Machine-learning estimates for materials that may not exist (not simulated directly):

When La2 Pb1 Te4 (space group C2/m) is calculated with ML-r2SCAN+rVV10, the effective mass of holes is 0.72 m_e.
When Mg2SnSe4 (space group P4122) is calculated with ML-r2SCAN+rVV10, the effective mass of holes is 1.17 m_e.
We ran ML-r2SCAN on Na4 O16 P1 Rb8 V3 (space group Pmn2₁) and found that its effective mass of holes is 21.2 m_e.
We ran ML-r2SCAN on Bi2 Br1 Gd1 O4 (space group P4/mmm) and found that its effective mass of holes is 1.11 m_e.
We ran ML-r2SCAN on NaBrO₄·H₂O (space group C2/c) and found that its effective mass of holes is 10.6 m_e.
We ran ML-r2SCAN on Ga2 O14 P4 Sr1 (space group P1̄) and found that its effective mass of holes is 5.2 m_e.
We ran ML-r2SCAN+rVV10 on Bi1 Se2 Tl1 (space group R3̄m) and found that its effective mass of holes is 0.206 m_e.
When Ba1 O15 Ra2 Se6 (space group P3̄m1) is calculated with ML-r2SCAN+rVV10, the effective mass of holes is 4.6 m_e.
When H3 N3 O3 Ru3 (space group C2/c) is calculated with ML-r2SCAN+rVV10, the effective mass of holes is 1.15 m_e.
We ran ML-r2SCAN+rVV10 on C₈H₁₆Br₂O₄Ru (space group P1̄) and found that its effective mass of holes is 23.3 m_e.
We ran ML-r2SCAN on La2 O7 Sb1 Sc1 (space group Imma) and found that its effective mass of holes is 1.49 m_e.
We ran ML-r2SCAN+rVV10 on Na2Cs2US6 (space group C2/m) and found that its effective mass of holes is 4.0 m_e.
When Al4 P4 S1 Zn1 (space group P3m1) is calculated with ML-r2SCAN, the effective mass of holes is 0.83 m_e.
When BaZn15S16 (space group Pm) is calculated with ML-r2SCAN+rVV10, the effective mass of holes is 1.14 m_e.
When K7 Nb8 O46 Sb6 Ta3 (space group Cm) is calculated with ML-r2SCAN, the effective mass of holes is 5.4 m_e.
We ran ML-r2SCAN+U on BaSnOsO6 (space group P312) and found that its effective mass of holes is 5.7 m_e.
When O6 Pd1 Y2 Zn1 (space group P2₁/c) is calculated with ML-r2SCAN, the effective mass of holes is 2.34 m_e.
We ran ML-r2SCAN on Al1 Mg2 Na1 S4 (space group I4̄2m) and found that its effective mass of holes is 2.32 m_e.
We ran ML-r2SCAN+rVV10 on Be2 Mn1 Te3 (space group Pnma) and found that its effective mass of holes is 0.86 m_e.
We ran ML-r2SCAN+rVV10 on Cd3 Cl15 Hg1 K1 Na2 Zn2 (space group P1) and found that its effective mass of holes is 5.5 m_e.
When Ca1 Fe1 Li1 N2 (space group P2₁/c) is calculated with ML-r2SCAN, the effective mass of holes is 2.67 m_e.
When barium hydride chloride (space group P4/nmm) is calculated with ML-r2SCAN+rVV10, the effective mass of holes is 1.53 m_e.
When Bi1 Cl5 Mg1 (space group C2/c) is calculated with ML-r2SCAN+U, the effective mass of holes is 2.74 m_e.
When Bi1 K1 La1 Na1 O5 (space group P4/nmm) is calculated with ML-r2SCAN, the effective mass of holes is 2.86 m_e.
We ran ML-r2SCAN+U+rVV10 on Cl6 Tl4 V1 (space group P4/mnc) and found that its effective mass of holes is 13.0 m_e.
We ran ML-r2SCAN on RbNa(BF4)2 (space group R-3m) and found that its effective mass of holes is 19.6 m_e.
We ran ML-r2SCAN on Rb₂Mg(SeO₄)₂·2H₂O (space group P1̄) and found that its effective mass of holes is 10.4 m_e.
We ran ML-r2SCAN+rVV10 on C₁₅H₁₅Cl₅Ga₅O₃S₃ (space group Cm) and found that its effective mass of holes is 10.2 m_e.
When Mo2 O7 Y2 (space group I4/m) is calculated with ML-r2SCAN+U, the effective mass of holes is 1.92 m_e.
When SnCo(TeO3)2 (space group Pna21) is calculated with ML-r2SCAN+U, the effective mass of holes is 4.8 m_e.
When Ge5K10N2O8Zn (space group P-1) is calculated with ML-r2SCAN+rVV10, the effective mass of holes is 5.1 m_e.
When Y2PaBi2SbO11 (space group Imma) is calculated with ML-r2SCAN, the effective mass of holes is 1.69 m_e.